Estimates from a network trained on simulations for known or invented materials (not first-principles results).

Task: estimate the ML-r2SCAN with HSE06 band edges result for a substitutional Ni impurity at the Ga site (NiGa) in AgGaSiS4 in I-4 (growth conditions giving the lowest defect formation energy) (remark: further charges may be stable).
Answer: midgap formation energy 0.39 eV